Estimates for ideal, clean interfaces

At the ML-r2SCAN+rVV10 level, TaIr3 (100) [Pm-3m]/Au (100) [Fm-3m] shows a work of separation of 4.3 J/m².
According to ML-r2SCAN+rVV10, Ni3Sn4 (100) [C2/m]/CaWO4 (101) [I41/a] (remark: this method failed a lab check: work of separation) has a work of separation of 1 J/m².